Estimated by a model fitted to DFT

crystal; theory; remark; result
P63/mmc Ru(0001) on I-42m Cu2ZnGeS4(103); estimated r²SCAN+rVV10; this method failed a lab check: work of separation; work of separation (WoS) 2.5 J/m²
Ti5Te4 (110) (I4/m) covered by Tl (0001) (P63/mmc); estimated r²SCAN+rVV10; -; work of separation (WoS) 0.6 J/m²
Pm-3m MgAg(110) on Cmce P(010); estimated r²SCAN+rVV10; this method failed a lab check: work of separation; work of separation (WoS) 1 J/m²
Sr (10-10) (P63/mmc) covered by LaZn5 (10-10) (P6/mmm); estimated r²SCAN+rVV10; -; work of separation (WoS) 1.6 J/m²
SnO (001) (P4/nmm) covered by Li3N (11-20) (P6/mmm); estimated r²SCAN+rVV10; -; work of separation (WoS) 0.5 J/m²
BaPd (010) (Cmcm) covered by Rh (110) (Fm-3m); estimated r²SCAN+rVV10; -; work of separation (WoS) 2.2 J/m²
P42/mnm MoO2(100) on Pnma K2SO4(001); estimated r²SCAN+rVV10; this method failed a lab check: work of separation; work of separation (WoS) 0.3 J/m²
MgSiN2 (100)–Mo (110) interface; estimated r²SCAN+rVV10; this method failed its lab check; interfacial cleavage energy 2.5 J/m²
Au(001) on LaInO3(001) (orthorhombic perovskite structure); estimated r²SCAN+rVV10; this method failed a lab check: a work of adhesion's change between two substrates; interfacial cleavage energy 1.2 J/m²
NiAs (10-11) (P63/mmc) covered by BaNb7O9 (001) (P4/mmm); estimated r²SCAN+rVV10; -; work of separation (WoS) 1.2 J/m²
Pm-3m Ti3AlN(100) on Pbcm CaNb2O4(100); estimated r²SCAN+rVV10; this method failed a lab check: work of separation; work of separation (WoS) 1.8 J/m²
Im-3m Na(110) on Fm-3m LaMg3(110); estimated r²SCAN+rVV10; -; work of separation (WoS) 0.8 J/m²